Predictions of a model fitted to DFT for materials that may not exist.

ML-r²SCAN with HSE06's shift run on glassy Ta0.54Bi0.46O2.04 (remark: a learned potential made the glass; this method failed a lab check) finished: predicted Tauc gap energy ET = 4.0 eV
ML-r²SCAN with HSE06's shift run on glassy In0.9La0.07Bi0.03O1.5 (remark: a learned potential made the glass; this method failed a lab check) finished: predicted Tauc gap energy ET = 2.2 eV
ML-r²SCAN with HSE06's shift run on glassy W0.65Bi0.21Pb0.14O2.405 (remark: a learned potential made the glass; this method failed a lab check) finished: predicted Tauc gap energy ET = 3.9 eV
ML-r²SCAN with HSE06's shift run on glassy Hf0.66Sr0.34O1.66 (remark: a learned potential made the glass; this method failed a lab check) finished: predicted Tauc gap energy ET = 5.5 eV
ML-r²SCAN with HSE06's shift run on glassy Ta0.38Nb0.36La0.26O2.24 (remark: a learned potential made the glass; this method failed a lab check) finished: predicted Tauc gap energy ET = 4.5 eV
ML-r²SCAN with HSE06's shift run on amorphous Sb31P8Te61 (remark: a learned potential made the glass; this method failed a lab check) finished: predicted Tauc gap energy ET = 0.6 eV
ML-r²SCAN with HSE06's shift run on amorphous Ga32Au33Si19Zn16 oxide (remark: a learned potential made the glass; this method failed a lab check) finished: predicted Tauc gap energy ET = 3.5 eV
ML-r²SCAN with HSE06's shift run on glassy Nb0.67Bi0.33O2.17 (remark: a learned potential made the glass; this method failed a lab check) finished: predicted Tauc gap energy ET = 3.9 eV
ML-r²SCAN with HSE06's shift run on amorphous Ag32Ge10Se39S19 (remark: a learned potential made the glass; this method failed a lab check) finished: predicted Tauc gap energy ET = 1.0 eV
ML-r²SCAN with HSE06's shift run on glassy CaAlBOxNy (Ca:Al:B = 42:36:22, O:N = 93:7) (remark: a learned potential made the glass; this method failed a lab check) finished: predicted Tauc gap energy ET = 5.3 eV
ML-r²SCAN with HSE06's shift run on glassy La0.64Ta0.3Ba0.06O1.77 (remark: a learned potential made the glass; this method failed a lab check) finished: predicted Tauc gap energy ET = 5.1 eV
ML-r²SCAN with HSE06's shift run on amorphous Zr54Al20Mg16Ni10 oxynitride with 18% N (remark: a learned potential made the glass; this method failed a lab check) finished: predicted Tauc gap energy ET = 3.8 eV
ML-r²SCAN with HSE06's shift run on amorphous As27Sn49Al24 (remark: a learned potential made the glass; this method failed a lab check) finished: predicted Tauc gap energy ET = 0.8 eV
ML-r²SCAN with HSE06's shift run on amorphous Ir56Ti44 oxide (remark: a learned potential made the glass; this method failed a lab check) finished: predicted Tauc gap energy ET = 3.6 eV
ML-r²SCAN with HSE06's shift run on glassy SiHfOxNy (Si:Hf = 68:32, O:N = 7:93) (remark: a learned potential made the glass; this method failed a lab check) finished: predicted Tauc gap energy ET = 3.6 eV
ML-r²SCAN with HSE06's shift run on glassy Se37Si21Te42 (remark: a learned potential made the glass; this method failed a lab check) finished: predicted Tauc gap energy ET = 1.1 eV